Machine-learning estimates, not calculations

* monoclinic ZrO2, As_O-La_Zr pair: surrogate HSE06 E_B (neutral) 2.48 eV
* orthorhombic Si2N2O, substitutional Nb on the Si site and the Cl-on-N substitution side by side: surrogate HSE06 binding energy (positive if they attract) (between neutral defects) 1.07 eV
* B1 MgO, complex of Sn on the Mg sublattice and one Zn atom in place of a host Mg atom at nearest-neighbour separation: surrogate HSE06 association energy for Sn_Mg(+2) + Zn_Mg(+1) → Sn_Mg–Zn_Mg(+3) -0.69 eV
* silicon, one Sc atom in place of a host Si atom next to Si at an interstitial site: surrogate HSE06 fixed-charge binding energy for Sc_Si(-1) + Si_i(0) → Sc_Si–Si_i(-1) 1.04 eV
* hexagonal La2O3, complex of Sr substituting for La and C at a site normally held by O at nearest-neighbour separation: estimated HSE06 binding energy associated with C_O(+2) + Sr_La(-1) → C_O–Sr_La(+1) 0.57 eV
* zinc-blende GaP, single Cd atom replacing Ga immediately neighbouring the Ta-on-Ga substitution: ML-estimated HSE06 binding energy with the Fermi level at the valence band's top 0.72 eV
* diamond-cubic Ge, complex of an extra, interstitial H atom and a Ni interstitial: ML-predicted HSE06 binding energy in the neutral charge state 0.47 eV
* rutile SnO2, Ca on Sn's site next to N on O's site: ML-HSE06 association energy for Ca_Sn(-2) + N_O(0) → Ca_Sn–N_O(-2) -0.14 eV
* monoclinic HfO2, Ta on Hf's site next to W on Hf's site: ML-HSE06 reaction energy gain for Ta_Hf(-1) + W_Hf(-1) + e⁻ → Ta_Hf–W_Hf(-3) 0.18 eV
* 4H-SiC (P63mc), Mg on the Si sublattice next to a single F atom replacing C: estimated HSE06 binding energy at E_F = the valence band's top 2.17 eV
* wurtzite AlN (P63mc), 1NN complex of one Mn atom in place of a host Al atom with the Hf_Al substitutional defect: estimated HSE06 binding energy at E_F = the conduction band's bottom 0.4 eV
* alpha-Al2O3, complex of an O_Al substitution and interstitial nickel: ML-estimated HSE06 E_B (neutral) 3.83 eV
* wurtzite BeO, complex of selenium at an oxygen site and a Ni_i interstitial: ML-estimated HSE06 energy gain upon Se_O(0) + Ni_i(+1) → Se_O–Ni_i(+1) 0.59 eV
* tetragonal SrTiO3, substitutional Sc on the Ti site adjacent to one Lu atom in place of a host Sr atom: ML-predicted HSE06 binding energy (positive if they attract) (Fermi level at mid-gap) -0.1 eV
* α-GaN, C substituting for Ga adjacent to one F atom in an interstitial position: estimated HSE06 charge-conserving binding energy for C_Ga(+1) + F_i(+1) → C_Ga–F_i(+2) 1.43 eV
* zinc-blende ZnSe, In_Zn-Si_Zn complex: ML-estimated HSE06 binding energy (attraction positive) for In_Zn(+1) + Si_Zn(0) → In_Zn–Si_Zn(+1) 0.3 eV
* bixbyite Y2O3, interstitial Ni adjacent to a single Y vacancy: ML-HSE06 energy gain upon v_Y(-3) + Ni_i(0) → v_Y–Ni_i(-3) 1.23 eV
* HfZrO4 (Pc), one Y atom in place of a host Zr atom adjacent to one F atom in an interstitial position, an ordered alloy: ML-HSE06 binding energy for all-neutral constituents 1.04 eV
* 2H-MoS2, carbon on the molybdenum site paired with substitutional chlorine on the sulfur sublattice: ML-estimated HSE06 charge-neutral pair binding energy 1.64 eV
* zinc-blende GaAs, V_Ga defect paired with Co at an interstitial site at nearest-neighbour distance: ML-estimated HSE06 charge-neutral pair binding energy 2.04 eV
* beta-Ga2O3 (C2/m), nearest-neighbor pair of lanthanum substituting for gallium and aluminum on the gallium site: ML-HSE06 stabilization energy of the pair in Al_Ga(0) + La_Ga(0) → Al_Ga–La_Ga(0) 0.06 eV
* hexagonal BN, complex of one Hf atom in place of a host B atom and interstitial C at nearest-neighbour separation: surrogate HSE06 binding energy of the pair in charge state -1 3.93 eV
* cuprite Cu2O, N_O substitution beside calcium on the copper site: ML-predicted HSE06 neutral-state association energy 2.19 eV
* zinc-blende SiGe (F-43m), Y at a site normally held by Ge and B occupying one Ge site on neighbouring sites, an ordered alloy: ML-HSE06 binding energy associated with B_Ge(-1) + Y_Ge(+1) → B_Ge–Y_Ge(0) 0.65 eV
* α-quartz SiO2 (P3221), iodine atom occupying an oxygen site next to an extra, interstitial lithium atom: estimated HSE06 binding energy (positive if they attract) (I_O(0) + Li_i(-1) → I_O–Li_i(-1)) 1.36 eV
* tetragonal SnO, nearest-neighbor pair of N at an O site and Fe at a Sn site: ML-predicted HSE06 Fermi-level-dependent binding energy at mid-gap 0.46 eV
* rutile TiO2 (P42/mnm), P_Ti-Sn_Ti pair: estimated HSE06 binding energy of the +1 complex 0.04 eV
* bixbyite In2O3 (Ia-3), substitutional Cl on the O sublattice next to Hf at an In site: surrogate HSE06 charge-neutral pair binding energy -0.63 eV